Estimates, from a fitted model

Columns: ML-estimated bulk modulus [gigapascals]; ML-estimated formation enthalpy per atom [eV/atom]; ML-estimated Debye temperature Θ_D [K]
InSbPt₃ = 150 -0.50 200
CsCrTe₂ = 31.0 -0.75 180
CoCu2O4 (Fd-3m) = 165 -0.9 420
Hf₃C = 146 -0.63 280
Au₀.₁Pd₀.₉Te₂ (P3̄m1) = 63 -0.29 210
Cs6SrP4Br2Cl18 = 12.4 -1.6 150
Nd₄Ti₀.₀₄Ge₀.₉₆O₈ = 140 -3.4 400
MoCl₆ = 11.3 -0.9 170
K2Mo15Se19 = 40.3 -0.67 200
AlFe₀.₉Cr₀.₁ = 161 -0.29 550
Tl₄As₂O₇ = 26.9 -1.2 160
Zr₃SiO = 158 -1.7 410
NiRuP (P6̄2m) = 220 -0.55 380
BiCrO₄ = 79 -1.6 290
MnGe₅S₂O₈ = 58 -1.6 340
Zr₀.₈Sn₀.₂S₂ (P3̄m1) = 40.1 -1.5 270
Zn₂Sb = 52 -0.04 200
rubidium hexafluorotitanate(IV) = 24.2 -3.4 250
HLaO₂ = 78 -2.8 340
Ru₄Ir₂O = 311 -0.20 420
Na0.968Ca0.01Al0.99Mg0.032Si2O6 = 137 -3.2 770
RbNa3(RhO3)2 = 65 -1.4 330
CeGePd2 = 99 -0.9 200
Zr₅Si₄ = 140 -1.0 450
Gd₂MgSi₂ = 77 -0.74 350
Pd₃Tl₂O₂ = 81 -0.56 180
Mg₀.₈₈Fe₀.₁₂O = 163 -2.9 840
MnAl₂ = 97 -0.22 530
Tb0.98Er0.02B4 (P4/mbm) = 181 -0.59 740